Surrogate-model predictions

With surrogate HSE, we obtain for Be on Si's site next to Ga on C's site in 3C-SiC (space group F-43m) (remark: shallow levels aren't counted) a transition level below conduction band (-1/-2) of 0.04 eV.
With surrogate HSE, we obtain for Cu(i)–K(i) in baddeleyite-type HfO2 a binding energy (positive if they attract) (Fermi level at mid-gap) of -0.02 eV.